# Values estimated by a neural network (not simulated directly)

LiGaO2 (I41/amd) by ML-HSE06 hybrid DFT => high-frequency dielectric constant ε∞ 3.55
tetragonal Th3O4Se2 (I4/mmm) by ML-r²SCAN+rVV10 => modulus of rigidity 64 GPa
monoclinic K4Pb9 (P21/m) by ML-HSE06 hybrid DFT => estimated band-gap energy 0.36 eV
MoNi3As3 (Pnma) by ML-r²SCAN+rVV10 => estimated band-gap energy 0.00 eV
trigonal CoRh (11-20) surface (P-3) by an ML model of the study of adsorption in HSE06+D4 (starting from r²SCAN's structures) => ΔE_ads(OH) at the HSE06-D4 level -0.39 eV
orthorhombic NbAsBr (Pmmn) by ML-r2SCAN meta-GGA => ΔHf -0.85 eV atom⁻¹
P-3m1 SrMg2As2(0001) on Pnma Zn2GeAs4(100) by ML-r²SCAN+rVV10 with HSE06 band edges => band offset VBM(film) − VBM(substrate) -0.37 eV
trigonal BaMg5Bi4 (P-3m1), Al on the Mg site (Al_Mg) by ML-r²SCAN+rVV10 with HSE06 band edges (remark: further charges may be stable) => E(+/0) - E_VBM 0.54 eV